Estimates, from a fitted model

Datasheet — RbAg2Cl3
ML-estimated thermal conductivity ........ 0.00062 W/(cm K)
Datasheet — AsCu3S3
ML-estimated thermal conductivity ........ 0.00489 W/(cm K)